Properties predicted by machine learning for materials that may not exist (not first-principles results):

We ran ML-r2SCAN+rVV10 with HSE06 band edges on monolayer PdS2 on Au(100) (remark: this method failed a lab check) and found that its electron barrier height is 0.56 eV.
When monolayer ZrS2 on V(110) is calculated with ML-r2SCAN+rVV10 with HSE06 band edges (remark: this method failed a lab check), the electron barrier height is 0.66 eV.
We ran ML-r2SCAN+rVV10 with HSE06 band edges on the WSi2(110)/1L-ZrSe2 contact (remark: this method failed a lab check) and found that its electron barrier height is 0.30 eV.
We ran ML-r2SCAN+rVV10 with HSE06 band edges on the VSe2/1L-SnSe contact (remark: this method failed a lab check) and found that its electron barrier height is 1.46 eV.
We ran ML-r2SCAN+rVV10 with HSE06 band edges on monolayer Sb2Te3 on Ca2N (remark: this method failed a lab check) and found that its electron barrier height is -0.28 eV.
We ran ML-r2SCAN+rVV10 with HSE06 band edges on the Co(10-10)/1L-GeSe contact (remark: this method failed a lab check) and found that its electron barrier height is 0.82 eV.
We ran ML-r2SCAN+rVV10 with HSE06 band edges on the NiAl(110)/1L-arsenene contact (remark: this method failed a lab check) and found that its electron barrier height is 0.66 eV.
When the Ga(010)/1L-WSe2 contact is calculated with ML-r2SCAN+rVV10 with HSE06 band edges (remark: this method failed a lab check), the electron barrier height is 0.83 eV.